Properties predicted by machine learning for possibly hypothetical materials (not calculations)

At the ML-DFT-r2SCAN level, Ca2GaAl3 intermetallic [R-3m] shows an ε_2 at 3 eV excluding the intraband (Drude) term of 12.6.

According to ML-DFT-r2SCAN, lithium copper silicide (LiCu3Si) [R3m] has an ε_2 at 3 eV excluding the intraband (Drude) term of 11.8.

According to ML-DFT-r2SCAN, TaMn2 intermetallic [Fmmm] has an ε_2 at 3 eV excluding the intraband (Drude) term of 20.6.

At the ML-DFT-r2SCAN level, Ta2CdIr intermetallic [Ama2] shows an ε_2 at 3 eV excluding the intraband (Drude) term of 19.3.

At the ML-DFT-r2SCAN level, SrMo6Se8 [R-3] shows an ε_2 at 3 eV excluding the intraband (Drude) term of 12.9.

At the ML-DFT-r2SCAN level, ZrPd5In4 [P4/mmm] shows an ε_2 at 3 eV excluding the intraband (Drude) term of 9.0.

According to ML-DFT-r2SCAN, lanthanum magnesium iron germanide (La3Mg2Fe2Ge4) [P42/mnm] has an ε_2 at 3 eV excluding the intraband (Drude) term of 13.9.

At the ML-DFT-r2SCAN level, La2Pd5Sn2 intermetallic [P4/mmm] shows an ε_2 at 3 eV excluding the intraband (Drude) term of 10.6.

According to ML-DFT-r2SCAN, ZnAu6Ti intermetallic [P2/m] has an ε_2 at 3 eV excluding the intraband (Drude) term of 15.2.

According to ML-DFT-r2SCAN, scandium palladium boride (Sc5Pd3B) [P63/mcm] has an ε_2 at 3 eV excluding the intraband (Drude) term of 9.7.

According to ML-DFT-r2SCAN, NbCo2Zn intermetallic [Fm-3m] has an ε_2 at 3 eV excluding the intraband (Drude) term of 25.9.

At the ML-DFT-r2SCAN level, La3IrCu intermetallic [Pmmn] shows an ε_2 at 3 eV excluding the intraband (Drude) term of 11.7.

According to ML-DFT-r2SCAN, Sc2PdAg intermetallic [Fm-3m] has an ε_2 at 3 eV excluding the intraband (Drude) term of 5.74.

According to ML-DFT-r2SCAN, TaTcIrAl intermetallic [F-43m] has an ε_2 at 3 eV excluding the intraband (Drude) term of 27.3.

At the ML-DFT-r2SCAN level, La3CoRu intermetallic [C2/m] shows an ε_2 at 3 eV excluding the intraband (Drude) term of 16.6.

At the ML-DFT-r2SCAN level, Mg12VIr2Pt3Rh4 [Fm-3m] shows an ε_2 at 3 eV excluding the intraband (Drude) term of 9.4.